Values estimated by a neural network for possibly hypothetical materials:

Q: What does ML-r2SCAN+rVV10 give for tetragonal Bi<sub>2</sub>O<sub>2</sub>Se(103) deposited on monoclinic TaON(111) (remark: this method failed a lab check)?
A: The interface separation energy is 1.08 J/m2.

Task: estimate the ML-r2SCAN+rVV10 result for orthorhombic Sr<sub>2</sub>Sn(100) deposited on cubic Cu(100) (remark: this method failed a lab check).
Answer: interface separation energy 1.52 J/m2

Q: What does ML-DFT (r2SCAN) give for amorphous Si43Co27Al19Zr11 (remark: a learned potential made the glass)?
A: The density (d) is 5.26 g cm⁻³.

Task: estimate the ML-r2SCAN+U+rVV10 result for MnCeBr6 (P-31c) (at 300 K).
Answer: lattice thermal conductivity κ<sub>l</sub> in the absence of isotopic disorder 0.85 W/mK

Task: estimate the ML-r2SCAN+U result for NiO<sub>6</sub>TiY<sub>2</sub> (C2, no. 5).
Answer: elastic shear modulus 74 GPa

Q: What does ML-DFT (r2SCAN) give for melt-quenched amorphous silicon aluminum zirconium oxynitride (Si<sub>0.51</sub>Al<sub>0.39</sub>Zr<sub>0.1</sub>O<sub>0.792</sub>N<sub>0.675</sub>) (remark: a learned potential made the glass)?
A: The static k value is 9.4.

Task: estimate the ML-r2SCAN+rVV10 result for Ca2PbSnTe4 (P4/mmm).
Answer: bulk modulus 43.2 GPa

Task: estimate the ML-r2SCAN+rVV10 result for I4/mmm Ba2SnO4(001) on P41212 SiO2(110) (remark: this method failed a lab check).
Answer: interface separation energy 2.04 J/m2

Task: estimate the ML-r2SCAN with HSE06 band edges result for a nitrogen atom occupying an oxygen lattice site in Cu<sub>2</sub>La<sub>2</sub>O<sub>2</sub>STe (P4mm, no. 99) (remark: further charges may be stable).
Answer: acceptor ionization energy (0/-) 0.00 eV

Task: estimate the ML-r2SCAN on a learned potential's paths result for migration of the copper vacancy in Cu<sub>14</sub>O<sub>26</sub>Si<sub>7</sub>V<sub>2</sub> (P-1, no. 2) (ion charge: 2, path: the easiest).
Answer: diffusion barrier 0.76 eV

Q: What does ML-r2SCAN+rVV10 give for the interchange of one Sb atom and one O atom in O<sub>3</sub>Sb<sub>4</sub>Sr (Pnma, no. 62) (charge: 0)?
A: The formation energy of a close antisite pair is 3.38 eV.

Task: estimate the ML-DFT (r2SCAN) result for AgSiO2 (Pmna).
Answer: CBM effective mass 0.85 m0

Q: What does ML-DD-RSH-CAM give for an iron atom occupying a magnesium lattice site in HfMgN<sub>2</sub> (I4<sub>1</sub>/amd, no. 141) (remark: further charges may be stable)?
A: The acceptor ionization energy (0/-) is 2.41 eV.

Task: estimate the ML-hybrid DFT (HSE06) result for CaHLiS<sub>4</sub>Si (P2<sub>1</sub>, no. 4).
Answer: high-frequency dielectric constant 4.21

Task: estimate the ML-DFT (r2SCAN) result for the (100) surface of Mn<sub>4</sub>O<sub>8</sub>Zn<sub>3</sub> (P-1, no. 2).
Answer: surface energy 0.83 J/m2

Q: What does ML-r2SCAN+U+rVV10 give for O<sub>5</sub>PSbTi (Cmcm, no. 63)?
A: The estimated VBM–CBM gap is 2.08 eV.